ML-DFT (r2SCAN) predicts that rhombohedral Ti3NbGa4Hg (R-3) has an interband ε2 (0.75 eV) of 43.6.
ML-DFT (r2SCAN) predicts that rhombohedral Ca4Pd2PtAg (R-3m) has an interband ε2 (0.75 eV) of 29.7.
ML-DFT (r2SCAN) predicts that NbPd8Ge2 (C2/m) has an interband ε2 (0.75 eV) of 47.1.
ML-DFT (r2SCAN) predicts that hexagonal InP3Pd4 (P6322) has an interband ε2 (0.75 eV) of 49.5.